Output of a DFT surrogate for known or invented materials

crystal; space group; system; theory; remark; result
cubic GaN(110) on top of hexagonal CdS(11-20); -; -; ML-r2SCAN+rVV10 with HSE06 band edges; -; VBM of GaN relative to CdS -0.2 eV
ordered Hf0.5Ti0.5Os(110) surface; Fm-3m, cubic; -; an ML model of the study of adsorption in HSE06 (starting from r2SCAN+rVV10's structures); -; H adsorption energy (HSE06) -1.3 eV
Mn2AlCr3Se8; R-3m; at 300 K; ML-r²SCAN; -; isotopically pure lattice thermal conductivity 10 W m⁻¹ K⁻¹
a-Al0.74Si0.23Ti0.03O0.59N0.693; -; -; ML-r2SCAN+rVV10; a learned potential made the glass; mass density 3.1 g/cm3